Sn2Zn2AsP3 in C2, monoclinic by ML-r2SCAN+rVV10 => effective hole mass 0.37 m₀
Zn2TeO5 in C2/c, monoclinic, nitrogen substituting for oxygen, at the chemical potential limit most favorable to the defect by ML-r2SCAN with HSE06 band edges (remark: further charges may be stable) => defect formation enthalpy with the Fermi energy at midgap 4.20 eV
WBi2O7 (108) surface in Pbca, orthorhombic by ML-r2SCAN => E_surf 0.55 J/m2
La3PS6 in Cmc2_1, orthorhombic, antisite sulfur on the lanthanum sublattice by ML-DD-RSH-CAM (remark: further charges may be stable) => ε(0/-1) − Ev 1.17 eV
Ba3Ge3Mo2S13 in P-1, (1-10) surface by ML-r2SCAN => E_vac − E_VBM 4.90 eV
amorphous Nb0.9La0.1Ox by ML-r2SCAN+rVV10 (remark: a learned potential made the glass) => dens. 4.45 g/cm3
NaYCaTe3 in P2_1/m, monoclinic, vacancy on the tellurium sublattice by ML-DD-RSH-CAM (remark: further charges may be stable) => ε(+1/0) − Ev 1.75 eV
Pm-3m ScPt(111) on P63/mmc BN(0001) by ML-r2SCAN+rVV10 (remark: this method failed a lab check) => ideal work of separation 0.47 J/m2
MgS0.75Te0.25/Al0.5625Ga0.4375As0.375Sb0.625 on InP(001) by ML-HSE06+SOC (remark: this method failed a lab check) => ΔEc (second layer relative to the first layer) 0.08 eV
Cs3ScAs2 in Ibam, (010) surface by ML-r2SCAN+rVV10 => E_vac − E_VBM 1.60 eV
C2H4BrN3 in P2_1/c, monoclinic by ML-r2SCAN and r2SCAN+rVV10 => high-frequency relative permittivity 2.89
HfTa8C7N24 in P63/mmc by ML-DD-r2SCANH => predicted energy gap 1.71 eV
InV6Ge in Pm-3, cubic by ML-r2SCAN (remark: without LO-TO splitting) => highest phonon wavenumber at q = 0 (without LO–TO splitting) 282 cm⁻¹
Rh host with Zr solute at T = 600 K by ML-r2SCAN => grain-boundary segregation free energy ΔG_seg -0.56 eV
ScYGe (101) surface in Pnma, orthorhombic by ML-r2SCAN => workfunction 3.15 eV
interface between LaSe and Si (111) by ML-r2SCAN => γ_int 0.74 J/m2
VOCl3 in C222, orthorhombic by ML-HSE06 => high-frequency relative permittivity 3.18
Y3Ge2Te in Pmmn, orthorhombic by ML-r2SCAN+D4 => predicted energy gap 0.00 eV
CoAlSi in P21/m, (100) surface by ML-r2SCAN => Ead of H using r²SCAN -0.56 eV
YRbSe2 in R-3m, rhombohedral, fluorine substituting for selenium by ML-HSE06 (remark: further charges may be stable) => ε(+1/0) − Ev 2.76 eV
YSc0.25Al0.75O3/CaZrO3 heterostructure, strained to SrTiO3 (001) by an ML model of a dielectric-dependent hybrid+SOC (remark: this method failed a lab check) => ΔEc (second layer relative to the first layer) -1.08 eV
Ga2SiAg2GeTe8 in I-4, tetragonal, antisite germanium on the gallium sublattice by ML-HSE06 (remark: further charges may be stable) => ε(0/-1) − Ev 0.89 eV
interface between YAu and Si (110) by ML-r2SCAN => γ_int 0.38 J/m2
CuBSe2 in I-42d, tetragonal, magnesium substituting for copper, at the chemical potential limit most favorable to the defect by ML-r2SCAN with HSE06 band edges (remark: further charges may be stable) => defect formation enthalpy with the Fermi energy at midgap 1.93 eV
TiRhF6 in P-1, triclinic by ML-r2SCAN => effective hole mass 7.7 m₀
Bi3ZrTl3S8 in R-3m, rhombohedral by ML-r2SCAN+rVV10 => shear modulus 23.3 GPa
ScGeTeO6 in C2/c, monoclinic by ML-HSE06 => high-frequency relative permittivity 4.32
SnKBr3 in P2_13, cubic by ML-r2SCAN+U+rVV10 => E_form -1.27 eV per atom
Ba0.5Sr0.5Sn0.5Ge0.5O3/KNb0.5Ta0.5O3 heterostructure, strained to SrTiO3 (001) by an ML model of a dielectric-dependent hybrid+SOC (remark: this method failed a lab check) => ΔEc (second layer relative to the first layer) 0.56 eV
Al0.25In0.75As/In0.5625Al0.3125Ga0.125As heterostructure, strained to InP (001) by ML-HSE06+SOC (remark: this method failed a lab check) => ΔEc (second layer relative to the first layer) 0.10 eV
interface between Tl (0001) and C-terminated Ti3AlC (111) by ML-r2SCAN+rVV10 (remark: this method failed a lab check) => ideal work of separation 1.58 J/m2
HgSb2S in R3m, rhombohedral by ML-r2SCAN => bulk elastic modulus 21.2 GPa